Crystal, Symmetry, System, Theory, Remark, Result
HfMn3, "Pm-3m, no. 221", "Mn–Hf antisite pair, charge: 0", ML-DFT-r2SCAN, -, energy cost of swapping two nearby atoms 0.8 eV
"Te–Ti–O glass (19 at.% Te, 14.3 at.% Ti and 66.7 at.% O)", -, -, ML-DFT-r2SCAN, a learned potential made the glass, ε(0) 24
KTa2Nb10TlSb2O18, "P4/mmm, no. 123", -, ML-DFT-PBEsol, -, shear elastic modulus 89 GPa
La2AlSe5(010) surface, "Pmc21, no. 26", -, ML-DFT-r2SCAN, -, energy of hydrogen adsorption with the regularized-restored SCAN (r²SCAN) functional 0.3 eV
Rb4CaBr6, "R-3c, no. 167", -, ML-r2SCAN+rVV10, -, enthalpy of formation -2.1 eV/atom
Li4HgAs2, C2, -, ML-r2SCAN+rVV10, -, α_V/3 at 300 K 25 ppm/K
RbAl7O2N6, "I-4m2, no. 119", -, ML-DFT-r2SCAN, -, α_V/3 at 300 K 4 ppm/K
Cu4B4SO7, P2, -, ML-DFT-HSE06, -, high-frequency dielectric constant ε_∞ 4.1
CuBe2GaTe4, P21/c, -, ML-r2SCAN and HSE06, -, static dielectric constant ε_0 10
AgAuMgIn, F-43m, -, ML-DFT-r2SCAN, -, plasma frequency ω_p 7.9 eV
"β-Al1.25Ga0.75O3/β-Al0.75Ga1.25O3 heterojunction, (−201) orientation, at the in-plane lattice constant of β-AlGaO3", -, -, an ML model of a dielectric-dependent hybrid + SOC, this method failed a lab check, conduction band lineup (β-Al0.75Ga1.25O3 measured from β-Al1.25Ga0.75O3) -0.5 eV
ML palladium diselenide on a 1T-TaSe2 electrode, -, -, ML-r2SCAN+rVV10 with HSE06 band edges, this method failed a lab check, electron Schottky barrier 1.3 eV
Ir, Fm-3m, dilute Cu solute, ML-DFT-r2SCAN, -, heat of solution ΔH_sol from the pure element 0.5 eV
Ca25Zn9Sn6(101) surface, "I4/mcm, no. 140", -, ML-DFT-r2SCAN, -, E_vac − E_F 3.0 eV
"Y0.5Bi0.5GaO3/strontium hafnate heterojunction, (001) orientation, at the in-plane lattice constant of LaAl0.25Sc0.75O3", -, -, an ML model of a dielectric-dependent hybrid + SOC, this method failed a lab check, valence band lineup (Y0.5Bi0.5GaO3 measured from SrHfO3) 1.3 eV
"In0.5Ga0.5P/Zn0.3125Cd0.6875S heterojunction, (001) orientation, at the in-plane lattice constant of GaAs", -, -, ML-HSE06 + SOC, this method failed a lab check, conduction band lineup (Zn0.3125Cd0.6875S measured from In0.5Ga0.5P) -0.5 eV